Estimates for ideal, clean interfaces

InTe(100)/tetragonal GeO2(100) junction by ML-predicted r²SCAN+rVV10 (remark: this method failed a lab check: work of separation) => work of separation 0.5 J/m²